ML-r2SCAN+rVV10 with HSE06 band edges predicts that the P6_3mc InN(11-20)/Fm-3m SnF3(100) heterointerface has a valence band step from SnF3 to InN of 0.89 eV. ML-r2SCAN+rVV10 with HSE06 band edges predicts that the C2/c Bi2Se3O10(110)/P6_3/mmc Li3As(0001) heterointerface has a valence band step from Li3As to Bi2Se3O10 of -3.72 eV. ML-r2SCAN+rVV10 with HSE06 band edges predicts that C2/m HgCdO2(11-1) on F-43m InP(110) has a valence band step from InP to HgCdO2 of -1.09 eV. ML-r2SCAN+rVV10 with HSE06 band edges gives the I4/m CsAgO(110)/I4_1/a BaMoO4(001) heterointerface a valence band step from BaMoO4 to CsAgO of 2.60 eV. ML-r2SCAN+rVV10 with HSE06 band edges predicts that the R3m MoS2(0001)/Fm-3m PbTe(100) heterointerface, fit 2 has a valence band step from PbTe to MoS2 of -0.81 eV. ML-r2SCAN+rVV10 with HSE06 band edges gives Pm-3m Ca3PN(110) on P-1 HfZrO4(101) [baddeleyite (-101)] a valence band step from HfZrO4 to Ca3PN of 4.02 eV. ML-r2SCAN+rVV10 with HSE06 band edges predicts that the Pnma LaGaO3(001)/P3_121 Se(10-10) heterointerface has a valence band step from Se to LaGaO3 of -1.81 eV. ML-r2SCAN+rVV10 with HSE06 band edges predicts that the R-3m B6O(0001)/I4/mmm Rb2HgO2(101) heterointerface has a valence band step from Rb2HgO2 to B6O of -1.48 eV. ML-r2SCAN+rVV10 with HSE06 band edges predicts that P42/nmc ZrO2(001) on Pnma CaTiO3(010) has a valence band step from CaTiO3 to ZrO2 of -0.69 eV. ML-r2SCAN+rVV10 with HSE06 band edges predicts that F-43m TiNiSn(110) on Fd-3m C(110), fit 2 has a valence band step from C to TiNiSn of 0.49 eV. ML-r2SCAN+rVV10 with HSE06 band edges gives the P-3m1 HfS2(0001)/R-3m NaYS2(0001) heterointerface a valence band step from NaYS2 to HfS2 of -1.27 eV. ML-r2SCAN+rVV10 with HSE06 band edges predicts that the F-43m GaSb(100)/Fd-3m Ge(110) heterointerface has a valence band step from Ge to GaSb of -0.17 eV. ML-r2SCAN+rVV10 with HSE06 band edges gives the P2_1/m TiS3(10-1)/P6_3/m Si3N4(0001) heterointerface a valence band step from Si3N4 to TiS3 of 0.47 eV. ML-r2SCAN+rVV10 with HSE06 band edges gives the P6_3mc AlN(10-10)/Ibam Ba2ZnAs2(010) heterointerface a valence band step from Ba2ZnAs2 to AlN of -2.37 eV. ML-r2SCAN+rVV10 with HSE06 band edges predicts that the Fm-3m Mg2Si(111)/Pmc2_1 ScAlN2(010) [wurtzite (10-10)] heterointerface has a valence band step from ScAlN2 to Mg2Si of 2.16 eV. ML-r2SCAN+rVV10 with HSE06 band edges gives the Fd-3m La2Zr2O7(110)/P2_12_12_1 Ag2SiO3(001) heterointerface a valence band step from Ag2SiO3 to La2Zr2O7 of -0.83 eV. ML-r2SCAN+rVV10 with HSE06 band edges predicts that the Fm-3m SrF2(110)/R-3m SrCN2(11-20) heterointerface has a valence band step from SrCN2 to SrF2 of -4.34 eV. ML-r2SCAN+rVV10 with HSE06 band edges predicts that the Pnma Sn2S3(101)/F-43m GaAs(111)A heterointerface, fit 2 has a valence band step from GaAs to Sn2S3 of -0.48 eV. ML-r2SCAN+rVV10 with HSE06 band edges gives the F-43m CdTe(100)/Fd-3m Si(100) heterointerface a valence band step from Si to CdTe of -0.43 eV. ML-r2SCAN+rVV10 with HSE06 band edges gives Fm-3m K2Se(111) on R-3 MgPdF6(0001) a valence band step from MgPdF6 to K2Se of 3.08 eV. ML-r2SCAN+rVV10 with HSE06 band edges gives the Pnma NdBO3(100)/I4/mmm Bi2O2Se(101) heterointerface (remark: 4f levels left out) a valence band step from Bi2O2Se to NdBO3 of -2.08 eV. ML-r2SCAN+rVV10 with HSE06 band edges predicts that the P6_3mc InN(11-20)/F-43m BN(110) heterointerface has a valence band step from BN to InN of 0.63 eV. ML-r2SCAN+rVV10 with HSE06 band edges gives I4/mmm Ba4As2O(001) on Fd-3m Si(100), fit 3 a valence band step from Si to Ba4As2O of -0.23 eV. ML-r2SCAN+rVV10 with HSE06 band edges predicts that the R-3m KErTe2(0001)/F-43m GaAs(111)B heterointerface, fit 3 (remark: 4f levels left out) has a valence band step from GaAs to KErTe2 of -0.56 eV.